Predictions of a model fitted to DFT for real and hypothetical materials (not first-principles results):

- Ga2Al2As2O9 (space group Pbam), Ge substitutional on Ga (Ge_Ga): ML-r2SCAN with HSE06 band edges (remark: further charges may be stable) (+1/0) thermodynamic transition level above the valence band edge 3.18 eV
- Y9Ni3Bi3Sb6Se4 (space group I4/mmm): ML-r²SCAN predicted E_gap 0.00 eV
- RaZr6Te6 (space group P-3): ML-r2SCAN+rVV10 bulk modulus B_0 77 GPa
- TaNi15As4 (space group Cmcm), (111) surface plane: ML-r²SCAN O adsorption energy (r2SCAN) -0.92 eV